Estimated by a model fitted to DFT

formula	functional	remark	work of separation [J/m2]
P-62m CaAgP(10-10) on top of F-43m CdS(111)B	ML-estimated r2SCAN+rVV10	-	1.41
R-3m Ti<sub>5</sub>Al<sub>2</sub>C<sub>3</sub>(0001) on top of Pm-3n Nb<sub>3</sub>Au(110)	ML-estimated r2SCAN+rVV10	-	4.12
Fm-3m NdSe(100) on top of C2/m CuAl(001)	ML-estimated r2SCAN+rVV10	-	1.76
C2/m TaSb<sub>2</sub>(20-1) on top of Cmcm YSi(111)	ML-estimated r2SCAN+rVV10	-	1.57
Pm-3m YAg(100) on top of I4/mmm TiH<sub>2</sub>(101)	ML-estimated r2SCAN+rVV10	-	2.05
Pm-3m Pd3Sn(110) on Fm-3m Cu(100)	ML-estimated r2SCAN+rVV10	-	3.14
Pm-3m PrB<sub>6</sub>(111) on top of Fm-3m K<sub>2</sub>SiF<sub>6</sub>(111)	ML-estimated r2SCAN+rVV10	this method failed a lab check: work of separation	0.42
Tl(0001)/Al<sub>2</sub>O<sub>3</sub>(11−20) (corundum type) stack	ML-estimated r2SCAN+rVV10	this method failed a lab check: a work of adhesion's change between two substrates	0.53
Pm-3m Pd<sub>3</sub>Sn(100) on top of Fd-3m ScNi<sub>2</sub>(111)	ML-estimated r2SCAN+rVV10	-	3.98
Pm-3m TbMg(100) on top of Fm-3m Ag(111)	ML-estimated r2SCAN+rVV10	-	2.31
Im-3m Mo(100) on P63/mmc V2AlC(0001)	ML-estimated r2SCAN+rVV10	-	4.97
Fm-3m K<sub>2</sub>SnCl<sub>6</sub>(110) on top of Fm-3m NaH(100)	ML-estimated r2SCAN+rVV10	-	0.16
Immm V<sub>3</sub>B<sub>4</sub>(001) on top of P4<sub>2</sub>/mnm MgTa<sub>2</sub>O<sub>6</sub>(100)	ML-estimated r2SCAN+rVV10	this method failed a lab check: work of separation	2.01
Pa-3 PdAs2(111) on P6422 TaSi2(0001)	ML-estimated r2SCAN+rVV10	-	2.81
Pmmn Ag<sub>3</sub>Sn(100) on top of Pm-3m FeRh(100)	ML-estimated r2SCAN+rVV10	-	2.73
P-3m1 Sb<sub>2</sub>Te(0001) on top of Fm-3m NbN(100)	ML-estimated r2SCAN+rVV10	-	0.83